Task: estimate the ML-r²SCAN result for monoclinic Nb2Se2O9(010) surface (Cc) (from the bulk band edges).
Answer: ionisation energy 8.33 eV